Surrogate-model predictions

| formula | case | method | stabilization energy of the pair in Li_Al(-2) + F_i(-1) → Li_Al–F_i(-3) [eV] |
|---|---|---|---|
| zinc-blende AlAs | Li on Al's site next to interstitial F | ML-predicted HSE06 | -0.54 |